# Machine-learning estimates for materials that may not exist (not first-principles results)

compound; space group; system; functional; remark; result
Rb3K3HgCl8; R-3m; -; ML-r2SCAN+rVV10 shifted to the HSE06 gap; -; efficiency of an ideal solar cell 0.5 μm thick by direct absorption 0.0 %
Ta(VO)2(PO4)2; P2_1/c; -; ML-r2SCAN+U; -; predicted gap slope with log volume 2.04 eV
MnTiO4; Cccm; -; ML-r2SCAN+U shifted to the HSE06 gap; -; refractive index at 589 nm 2.54
Y3MnAlS7; P6_3; -; ML-r2SCAN and HSE06; -; total infrared intensity 6442 km/mol
Nb4Ru5Cu; P4/mmm; -; ML-DFT (r2SCAN); -; interband ε2 (1 eV) 38.7
Na3InP2; P21/c; In on P's site, in the growth that favours it most; ML-r2SCAN with HSE06 band edges; further charges may be stable; formation energy with Fermi level at valence band top (charge 0) 1.82 eV
trigonal CaCd2P2(0001)/cubic NaCl(110), fit 3; -; -; ML-r2SCAN+rVV10; -; interface dipole 0.51 eV
LaPdSn; P2_1/c; -; ML-DFT (r2SCAN); -; least unscreened plasma energy over polarisations 1.46 eV